These calculated values have been blurred a little, so none is exact.

If approximate hybrid DFT (HSE06) is used for a vacancy of O next to a vacancy of O in InGaZnO4 (P2/m, an ordered alloy), the resulting metastable transition level above valence band (+3/+2) is 0.92 eV.
Density functional theory with approximate hybrid DFT (HSE06) puts the metastable transition level above valence band (+1/0) for N on O's site next to interstitial Li in monoclinic HfO2 (P21/c) at 1.37 eV.
With exchange and correlation described by approximate DFT (r2SCAN), the metastable transition level above valence band (+3/+2) for the C_O–F_O center in monoclinic ZrO₂ is about 1.47 eV.
For the La_Hf–V_O center in zircon-type HfSiO₄, the approximate hybrid DFT (HSE06) metastable transition level above valence band (0/-1) is 3.7 eV.
In approximate DFT (r2SCAN), the metastable transition level above valence band (+2/+1) associated with P on Ge's site next to a vacancy of O in alpha-quartz GeO2 (P3121) is about 0.44 eV.
Approximate DFT (r2SCAN) predicts the metastable transition level above valence band (0/-1) for the C_As–C_As center in zinc-blende BAs to be 0.01 eV.
Modelling the Ge_Si–P_Si center in β-Si₃N₄ with approximate hybrid DFT (HSE06), one finds that the metastable transition level above valence band (-1/-2) is 5.60 eV.
We report the approximate hybrid DFT (HSE06) metastable transition level above valence band (+1/0) for the As_Si–Sn_Si center in low quartz (SiO₂) as 4.31 eV.
Method: approximate hybrid DFT (HSE06); property: metastable transition level above valence band (+1/0); structure: the B_Ga–F_N center in wurtzite GaN; value: about 1.73 eV.
With the approximate hybrid DFT (HSE06) functional, the metastable transition level above valence band (+3/+2) for Cl on O's site next to Sr on Zr's site in monoclinic ZrO2 (P21/c) works out to about 0.58 eV.
In this work, the metastable transition level above valence band (+2/+1) for the F_O–Ge_Ga center in beta-Ga₂O₃ at the approximate DFT (r2SCAN) level is 2.48 eV.
Evaluating the metastable transition level above valence band (-1/-2) for the La_Hf–Cuᵢ center in baddeleyite-type HfO₂ with approximate DFT (r2SCAN) gives 4.28 eV.
For the metastable transition level above valence band (+1/0) for the Cl_O–Y_Al center in sapphire (Al₂O₃), the approximate DFT (r2SCAN) value is 6.77 eV.
Within approximate DFT (r2SCAN), the metastable transition level above valence band (+1/0) for the Al_Si–V_O center in sinoite (Si₂N₂O) comes to 1.24 eV.
In the approximate hybrid DFT (HSE06) description of the S_O–V_Hf center in monoclinic HfO₂ (P2₁/c, No. 14) (remark: S_O–v_Hf(0) can rearrange into a lower defect; S_O–v_Hf can rearrange into a lower defect), the metastable transition level above valence band (0/-1) is 3.78 eV.
The value we adopt for the approximate hybrid DFT (HSE06) metastable transition level above valence band (+5/+4) of the N_O–Ta_Sn center in rutile SnO₂ is about 0.2 eV.
When the Lu_Hf–N_O center in monoclinic HfO₂ (remark: the host may rearrange around Lu_Hf–N_O(+1)) is treated with approximate hybrid DFT (HSE06), the metastable transition level above valence band (+1/0) is about 1.6 eV.
The approximate DFT (r2SCAN) value of the metastable transition level above valence band (+2/+1) for the O_N–Hᵢ center in wurtzite GaN is 2.27 eV.
